## GaAs(001)/AuAl$_{2}$ interface
ML-r2SCAN with HSE06 band edges results
remark: this method failed a lab check
E$_{c}$ − E$_{F}$ at the interface: 0.74 eV

## SiGe(001)/TaB interface
ML-r2SCAN with HSE06 band edges results
remark: this method failed a lab check
E$_{c}$ − E$_{F}$ at the interface: 0.68 eV